Rough figures, taken from calculations and perturbed at random.

Using approximate r²SCAN, we find that the migration barrier (at least along [1 0 0]) for Cl migration by the vacancy mechanism in WS2 (P63/mmc, bulk 2H, on S's site, paired with a vacancy of S, charge +1) (remark: At the highest saddle the closed shell isn't the lowest electronic state) is about 2.73 eV.
The migration barrier (in all three dimensions) obtained with approximate r²SCAN for diffusion of interstitial Al in zinc blende InP (#216, singly positive) is about 0.44 eV.
The migration barrier (along [0 0 1]) that approximate r²SCAN assigns to F migration by the vacancy mechanism in HfO2 (Pca21, polar orthorhombic, on O's site, paired with a vacancy of O, charge +1) (remark: At the highest saddle the closed shell isn't the lowest electronic state; If the spin changes on the way, to 2 unpaired electrons, the barrier in r2SCAN could be as low as 2.42 eV; If the spin changes on the way, to 2 unpaired electrons, the barrier in HSE06 could be as low as 2.57 eV; In r2SCAN, in the smaller cell, this record's own spin lies at only 1.73 eV at the highest saddle of the path with 2 unpaired electrons) is about 3.4 eV.
For diffusion of interstitial H in cuprite Cu$_2$O (#224, singly positive), approximate r²SCAN gives the migration barrier (in all three dimensions) as about 0.17 eV.
For the migration barrier (within the (0 0 1) plane) for diffusion of interstitial P in bulk 2H-WSe$_2$ (#194, singly positive) (remark: r2SCAN's barrier changed by +0.12 eV from the smaller supercell to the larger, so it may not be converged in the cell's size; At the lowest form or the saddle a carrier is only weakly bound, and spreads over much of the supercell), the approximate HSE06 value is about 1.5 eV.
Within approximate r²SCAN, the migration barrier (within the (1 1 1) plane) for diffusion of interstitial S in fluorite-type CaF$_2$ (#225, doubly negative) (remark: r2SCAN's barrier changed by -0.87 eV from the smaller supercell to the larger, so it may not be converged in the cell's size; In r2SCAN a form with the displaced host atom further from the guest, or the host further rearranged, lies up to 0.8 eV below the lowest compact form; The lowest form's or the saddle's largest moves, in the smaller cell and then in HSE06, add up to over 0.8 Å, so HSE06's value is less sure) comes to 0.25 eV.
The migration barrier (in all three dimensions) for diffusion of interstitial Br in zinc blende ZnTe (#216, singly negative), according to approximate HSE06, is about 0.76 eV.
Evaluating the migration barrier (within the (0 0 1) plane) for diffusion of interstitial Br in tetragonal SnO (#129, singly negative) (remark: The lowest form's or the saddle's largest moves, in the smaller cell and then in HSE06, add up to over 0.8 Å, so HSE06's value is less sure) with approximate HSE06 gives 0.12 eV.
Question: For diffusion of interstitial Ti in bixbyite In$_2$O$_3$ (#206, net charge +4) (remark: In r2SCAN a form with the displaced host atom further from the guest, or the host further rearranged, lies up to 0.2 eV below the lowest compact form), what is the migration barrier (in all three dimensions) in approximate HSE06? Answer: 1.0 eV.
The migration barrier (within the (0 0 1) plane) for diffusion of interstitial Ta in rhombohedral YOF (#166, net charge +5) (remark: In r2SCAN a form with the displaced host atom further from the guest, or the host further rearranged, lies up to 0.3 eV below the lowest compact form; In r2SCAN the search met a form with two or more host atoms on other elements' sites, 3.6 eV under the path's top; The r2SCAN search in 96 sites also met a path whose top is at only about 2.0 eV), according to approximate r²SCAN, is about 3.2 eV.
Result for diffusion of interstitial Ni in ordered zinc blende GaInAs$_2$ (#115, net charge 0), approximate r²SCAN level, migration barrier (in all three dimensions): about 0.2 eV.
For Li migration by the vacancy mechanism in MgO (Fm-3m, rock-salt, on Mg's site, paired with a vacancy of Mg, charge -3) (remark: The guest and the vacancy have formal charges of one sign, so they may repel, and be kept together only by the definition), the migration barrier (in all three dimensions) expected from approximate HSE06 is about 1.1 eV.
Method: approximate HSE06; property: migration barrier (in all three dimensions); structure: vacancy-mediated S diffusion on the Se sublattice in zinc blende ZnSe (#216, net charge 0); value: 2.4 eV.
Note on Mn migration by the interstitial mechanism in InGaZnO4 (P2/m, ordered crystalline, charge +2, unpaired electrons: 5) (remark: In r2SCAN a form with the displaced host atom further from the guest, or the host further rearranged, lies up to 0.4 eV below the lowest compact form): migration barrier (along [0 1 0]) with approximate r²SCAN is 0.62 eV.
The approximate r²SCAN result for the migration barrier (along [0 0 1]) of diffusion of interstitial Ca in polar orthorhombic HfO$_2$ (#29, doubly positive) (remark: r2SCAN's barrier changed by +0.47 eV from the smaller supercell to the larger, so it may not be converged in the cell's size) is about 2.03 eV.
According to approximate HSE06, the migration barrier (in all three dimensions) for diffusion of interstitial P in corundum Al$_2$O$_3$ (#167, net charge +5) (remark: r2SCAN's barrier changed by +0.91 eV from the smaller supercell to the larger, so it may not be converged in the cell's size) equals about 3.5 eV.
The approximate r²SCAN functional places the migration barrier (within the (0 0 1) plane) for diffusion of interstitial In in hexagonal La$_2$O$_3$ (#164, singly positive) at about 0.9 eV.
The short answer is that the approximate HSE06 migration barrier (along [0 0 1]) for diffusion of interstitial Al in zircon-type ZrSiO$_4$ (#141, triply positive) is 0.4 eV.
